Estimated by a model fitted to DFT

| crystal | symmetry | case | functional | result |
|---|---|---|---|---|
| quartz-type germanium oxide | - | Ti dopant on a Ge site adjacent to a Cr interstitial defect | ML-estimated HSE06 hybrid DFT | E$_b$ (Fermi level at the host's own trapped hole's level, positive = bound) 0.08 eV |
| zinc-blende gallium(III) phosphide | F-43m, no. 216 | Cd dopant on a Ga site adjacent to a Ta dopant on a Ga site | ML-predicted HSE06 hybrid DFT | E$_b$ ((Cd$_\text{Ga}$–Ta$_\text{Ga}$)′ formed from Cd$_\text{Ga}$′ + Ta$_\text{Ga}^{×}$, positive = bound) 0.12 eV |